# Properties predicted by machine learning for real and hypothetical materials

[ML-r2SCAN] Y₆SnIrPt₄ (#71): product of electrical resistivity ρ and carrier mean free path λ = 16.8 ×10⁻¹⁶ Ω m²
[ML-r2SCAN] Ba₆CoZn (#139): product of electrical resistivity ρ and carrier mean free path λ = 48.8 ×10⁻¹⁶ Ω m²
[ML-r2SCAN] CaRhBC (#129): product of electrical resistivity ρ and carrier mean free path λ = 16.1 ×10⁻¹⁶ Ω m²
[ML-r2SCAN] In₂GeRh₅ (#160): product of electrical resistivity ρ and carrier mean free path λ = 15.9 ×10⁻¹⁶ Ω m²
[ML-r2SCAN] Nb₂PdIrAu₂Ga₃ (#38): product of electrical resistivity ρ and carrier mean free path λ = 25.6 ×10⁻¹⁶ Ω m²
[ML-r2SCAN] CsMnIrO₆ (#163): product of electrical resistivity ρ and carrier mean free path λ = 154 ×10⁻¹⁶ Ω m²
[ML-r2SCAN] Zn₆CuGa (#123): product of electrical resistivity ρ and carrier mean free path λ = 7.6 ×10⁻¹⁶ Ω m²
[ML-r2SCAN] La2RhSn3 (Cm): product of electrical resistivity ρ and carrier mean free path λ = 26.7 ×10⁻¹⁶ Ω m²